CrIn2Ni2O6 (chromium indium nickel oxide) in P6_3/mmc, (10-11) surface plane, from the bulk band edges; ML-r2SCAN+U; ionisation energy: 4.58 eV
LaAlO3 (lanthanum aluminum oxide) in P2_1/m, (011) surface plane, from the bulk band edges; ML-HSE06 hybrid DFT; ionisation energy: 6.70 eV
Ba2InS5Sb (010) surface in Pnma, from the bulk band edges; ML-r2SCAN+rVV10; ionisation energy: 4.02 eV
GePbSb2Se9Te (001) surface in P2_1, from the bulk band edges; ML-r2SCAN+rVV10; ionisation energy: 5.45 eV
Sr2BiOsO6 (strontium bismuth osmium oxide) in P2_1/c, (010) surface plane, from the bulk band edges; ML-r2SCAN meta-GGA; ionisation energy: 4.62 eV
Ca3GaN3 (calcium gallium nitride) in Cmcm, (110) surface plane, from the bulk band edges; ML-r2SCAN meta-GGA; ionisation energy: 2.89 eV
Rb2SnCl6 in P21/c, (010) surface, from the bulk band edges; ML-HSE06 hybrid DFT; ionisation energy: 8.35 eV
AsLi3N2O21P6 (100) surface in P-1, from the bulk band edges; ML-HSE06 hybrid DFT; ionisation energy: 8.78 eV
CaZn2As2 (calcium zinc arsenide) in P-3m1, (10-11) surface plane, from the bulk band edges; ML-HSE06 hybrid DFT; ionisation energy: 4.01 eV
NNiO6V (011) surface in P2_1/c, from the bulk band edges; ML-r2SCAN meta-GGA; ionisation energy: 8.00 eV
MnPd2O6 (manganese palladium oxide) in C2/m, (010) surface plane, from the bulk band edges; ML-r2SCAN+U; ionisation energy: 7.48 eV
BaMo2O11Se2 (100) surface in Cmc2_1, from the bulk band edges; ML-r2SCAN meta-GGA; ionisation energy: 7.63 eV
Cr2O3(OH)2 in C2/m, (20-1) surface, from the bulk band edges; ML-r2SCAN+U+rVV10; ionisation energy: 6.88 eV
S4SiSr2 (110) surface in Ama2, from the bulk band edges; ML-HSE06 hybrid DFT; ionisation energy: 7.00 eV
Br8F8Ga3In4Mn3 (11-20) surface in P3m1, from the bulk band edges; ML-r2SCAN+U+rVV10; ionisation energy: 5.63 eV
BrLiO2Te (101) surface in P2_1/m, from the bulk band edges; ML-r2SCAN meta-GGA; ionisation energy: 6.55 eV
Mn2LaO4 (manganese lanthanum oxide) in P3_112, (11-21) surface plane, from the bulk band edges; ML-HSE06 hybrid DFT; ionisation energy: 4.99 eV
MgMoO4 in C2/c, (42-1) surface, from the bulk band edges; ML-r2SCAN meta-GGA; ionisation energy: 8.27 eV
C18H10N4O4Zn (-221) surface in P-1, from the bulk band edges; ML-HSE06 hybrid DFT; ionisation energy: 6.73 eV
Sr3Ta2S8 (strontium tantalum sulfide) in C2/c, (100) surface plane, from the bulk band edges; ML-r2SCAN meta-GGA; ionisation energy: 5.32 eV
PScSe3 (001) surface in Pnma, from the bulk band edges; ML-HSE06 hybrid DFT; ionisation energy: 5.89 eV
Ag7As7S15Tl14Zn (10-12) surface in P3, from the bulk band edges; ML-r2SCAN+rVV10; ionisation energy: 4.76 eV
O2Ra3S (10-11) surface in P-3m1, from the bulk band edges; ML-r2SCAN meta-GGA; ionisation energy: 3.48 eV
K3SbTe3 (110) surface in P2_13, from the bulk band edges; ML-HSE06 hybrid DFT; ionisation energy: 4.85 eV
Ga4GeS7 (10-14) surface in P-3m1, from the bulk band edges; ML-r2SCAN+rVV10; ionisation energy: 5.88 eV
MnTaO4 (manganese tantalum oxide) in P-1, (010) surface plane, from the bulk band edges; ML-HSE06 hybrid DFT; ionisation energy: 7.38 eV
Ag9As2Ga6In3Se23 (100) surface in P-1, from the bulk band edges; ML-r2SCAN+rVV10; ionisation energy: 5.58 eV
HgHf3O7 (mercury hafnium oxide) in P2_1/m, (21-1) surface plane, from the bulk band edges; ML-r2SCAN meta-GGA; ionisation energy: 6.76 eV
Cr2CsLaO8 (10-2) surface in P2_1/c, from the bulk band edges; ML-HSE06 hybrid DFT; ionisation energy: 8.25 eV
RaAl4O7 (radium aluminum oxide) in Pnma, (100) surface plane, from the bulk band edges; ML-HSE06 hybrid DFT; ionisation energy: 7.02 eV
ILaO (001) surface in P4/nmm, from the bulk band edges; ML-HSE06 hybrid DFT; ionisation energy: 7.13 eV
Ba2AcAlSe5 (barium actinium aluminum selenide) in Cmc2_1, (100) surface plane, from the bulk band edges; ML-r2SCAN+rVV10; ionisation energy: 4.88 eV